Estimates, from a fitted model

For each compound: ML-estimated Debye temperature [K]; ML-estimated room-temperature thermal conductivity [W m⁻¹ K⁻¹]; ML-estimated formation enthalpy [eV/atom]; ML-estimated compression modulus [GPa]; ML-estimated melting temperature T_m [kelvins]
LaAlPd: 230 10.6 -0.82 79 1397
Ge$_3$AsP$_{1.29}$N$_{0.71}$: 300 4.83 -0.08 44 941
Re$_7$Er$_3$: 240 12.2 -0.23 220 2692
K$_2$As$_2$PdSe$_6$: 160 0.96 -0.57 18 730
PrCu4Sb: 280 22.4 -0.37 90 1344
C$_{16}$H$_{18}$Cu$_3$F$_2$O$_{18}$P$_4$: 340 2.12 -0.82 19 548
La$_7$V$_3$: 160 1.47 0.06 34 1026
Sr3P2H2Cl0.2O4.8: 350 1.73 -2.48 51 1355
Ba4ZnCu4As4P2: 270 1.45 -0.78 60 1358
Li$_{1.72}$In$_{0.28}$: 280 37.6 -0.14 18 570
VRh$_{2.95}$Co$_{0.05}$: 480 48.6 -0.32 250 1915
Fe$_{0.75}$Sc$_{0.25}$F$_3$: 380 3.62 -2.96 29 1025
PrB2Ir2: 270 19.4 -0.69 190 2204
Co<sub>2</sub>NaP<sub>2</sub>: 370 21.5 -0.60 65 1305
NiBe$_4$Al: 820 56 -0.29 140 1661
TmCuTi$_3$: 290 7.8 -0.09 90 1252
Ni$_4$Sn$_3$Te: 270 31.9 -0.31 110 1255
ZnSiSb$_2$: 280 12.8 -0.06 59 944
Ta$_{0.79}$W$_{0.21}$Se$_2$: 200 3.56 -0.81 50 1600
CeMnPd$_2$: 190 13.0 -0.66 90 1344
Ni$_5$Sr$_2$O$_6$: 390 5.6 -1.66 110 1723
Co$_3$In$_2$ (space group P6$_3$/mmc, No. 194): 290 8.2 0.01 120 1216
Ga$_4$Ag$_7$Ge$_9$: 240 21.3 0.04 76 597
YbSi$_3$Pt: 330 16.0 -0.72 130 1587